# Values estimated by a neural network for known or invented materials

ML-r2SCAN meta-GGA run on Y6Zn11CuAg3Sn12 (space group P-4m2) finished: characteristic Debye temperature Θ = 237 K
ML-r2SCAN shifted to the HSE06 gap run on Ra2Ag2NpS5 (space group C2/m) finished: refractive index at a wavelength of 589 nm = 2.7
ML-r2SCAN+rVV10 run on Rb₂Ba₂AgP₃Se₁₀ (space group P2₁/m, monoclinic) finished: energy separation to the next conduction band = 0.1 eV
ML-r2SCAN meta-GGA run on U₃N₅ (space group P6₃/mmc, hexagonal) finished: spontaneous magnetization = 0.30 T